Machine-learning estimates, not calculations

Crystal	Theory	Remark	Interfacial work of separation [J m⁻²]
Pnma Pt2Ge3(201) on P21/m NbSe3(001)	estimated r2SCAN+rVV10	-	0.93
antifluorite Rh2P(100)/L21 Co2FeAl(110) stack	estimated r2SCAN+rVV10	-	4.66
C15 ScNi2(111)/cubic CaSe(100) stack	estimated r2SCAN+rVV10	this method failed a lab check: work of separation	1.23
I4/mmm K2HgO2(110) on C2/c SnNb2O6(100)	estimated r2SCAN+rVV10	-	0.46
rock-salt PaAs(100)/L12 CuAu3(111) stack	estimated r2SCAN+rVV10	-	2.04
Pbam Ti9Se2(100) on P-3m1 Nd2O2S(0001)	estimated r2SCAN+rVV10	this method failed a lab check: work of separation	1.9
cubic MgAg(110)/tetragonal Sr4P2O(001) stack	estimated r2SCAN+rVV10	this method failed a lab check: work of separation	1.06
Fddd TiGe2(001) on P42/mnm GeO2(101)	estimated r2SCAN+rVV10	this method failed a lab check: work of separation	2.15
Pm-3m TiRu(100) on Fd-3m Ti2C(100)	estimated r2SCAN+rVV10	-	5.78
Pm-3m HoRh(110) on R-3c Al2O3(01-12)	estimated r2SCAN+rVV10	this method failed a lab check: work of separation	1.97
Fm-3m Co2MnSi(110) on R-3m Ba3V2O8(01-12)	estimated r2SCAN+rVV10	this method failed a lab check: work of separation	0.76
cubic CdSe(111)A/hexagonal CdS(0001)B stack	estimated r2SCAN+rVV10	-	1.3
Pu2C3-type Y2C3(100)/tetragonal Hf3Ge2(100) stack	estimated r2SCAN+rVV10	-	2.7
tetragonal W2B(101)/B2 ErMg(100) stack	estimated r2SCAN+rVV10	-	3.73
P4/mbm Hf3Ge2(100) on P4/nmm Ba2OTe(001)	estimated r2SCAN+rVV10	this method failed a lab check: work of separation	1.15
tetragonal TiGa3(112)/cubic Ca3BiN(110) stack	estimated r2SCAN+rVV10	this method failed a lab check: work of separation	1.06
P6/mmm TaB2(0001) on Im-3m W(100)	estimated r2SCAN+rVV10	-	5.81
cubic Li3Sb(111)/fluorite ThO2(111) stack	estimated r2SCAN+rVV10	-	0.62
pyrite-type PdAs2(100)/tetragonal CrO2(110) stack	estimated r2SCAN+rVV10	-	1.45
Fd-3m Ge(110) on Pnma YScO3(001)	estimated r2SCAN+rVV10	-	1.54
bcc Mo(111)/cubic LiBr(100) stack	estimated r2SCAN+rVV10	this method failed a lab check: work of separation	0.82
cubic V3Sb(110)/fcc Cu(110) stack	estimated r2SCAN+rVV10	-	4.16
hexagonal LaGa2(10-12)/cubic KCl(100) stack	estimated r2SCAN+rVV10	this method failed a lab check: work of separation	0.48
cubic ScPt3(110)/orthorhombic LaScO3(001) stack	estimated r2SCAN+rVV10	this method failed a lab check: work of separation	2.09
γ′-Cu3Al(100)/tetragonal HfO2(100) stack	estimated r2SCAN+rVV10	this method failed a lab check: work of separation	1.34
monoclinic Ir4Si5(001)/B2 TiTc(100) stack	estimated r2SCAN+rVV10	-	5.38
tetragonal Cu2ZnSnSe4(001)/cubic SrTiO3(110) stack	estimated r2SCAN+rVV10	-	0.74
P6/mmm LaGa2(0001) on R-3m RbTbSe2(0001)	estimated r2SCAN+rVV10	this method failed a lab check: work of separation	0.69
Pm-3m VRh3(111) on P63/mmc Re(0001)	estimated r2SCAN+rVV10	-	6.06
Pm-3m NdHg(100) on P4/mbm Nb3Si2(111)	estimated r2SCAN+rVV10	-	2.93
cubic SrF2(111)/trigonal BaMg2Bi2(0001) stack	estimated r2SCAN+rVV10	-	0.63
tetragonal CoPt(001)/cubic Si(111) stack	estimated r2SCAN+rVV10	this method failed a lab check: work of separation	4.73